Within ML-HSE, tetragonal CaTiV2S8 in I-4m2 is found to have an ion-clamped dielectric constant of 9.1. Within ML-r²SCAN, triclinic C7H12NO5P in P-1 is found to have a high-frequency dielectric constant ε∞ (r2SCAN) of 2.59. Within ML-r2SCAN and r2SCAN+rVV10, monoclinic C3H4KCl7O in P21 is found to have an ion-clamped dielectric constant of 2.50. rhombohedral Sc3GaO6 in R3 was studied in ML-r²SCAN, where its ion-clamped dielectric constant equals 4.33. orthorhombic BaThS3 in Pnma was studied in ML-HSE, where its ion-clamped dielectric constant equals 5.51. MnFe2TiO6 in R-3 was studied in ML-r2SCAN+U and HSE06, where its ion-clamped dielectric constant equals 5.71. Within ML-r2SCAN and HSE06, monoclinic Y2ZrO5 in C2/c is found to have an ion-clamped dielectric constant of 3.88. Within ML-PBEsol+U, monoclinic nickel diphosphate (Ni2P2O7) in P21/c is found to have an ion-clamped dielectric constant of 3.45.